- Y9Sc9Al3Ni3C4 (Cm): ML-r2SCAN (remark: without LO-TO splitting) highest optical phonon frequency at Γ 484 cm-1